Properties predicted by machine learning for materials that may not exist (not simulated directly)

When SrTiZnIr$_7$ intermetallic (space group Imm2) is calculated with ML-DFT (r2SCAN), the unscreened plasma frequency is 3.07 eV.

We ran ML-DFT (r2SCAN) on magnesium aluminum indium antimonide (Mg$_3$Al$_2$In$_2$Sb$_6$) (space group Imm2) and found that its E$_{form}$ is -0.31 eV atom⁻¹.